Estimates for ideal, clean interfaces

C40-type NbSi2(0001)–Re(0001) interface | ML-r2SCAN+rVV10 (remark: this method has passed no lab check, and failed one on pairs that react) | work of interfacial separation per unit area: 4.54 J m⁻²
tetragonal CdSnP2(110)/orthorhombic SrHfO3(001) stack | ML-r2SCAN+rVV10 | interface separation energy: 1.17 J m⁻²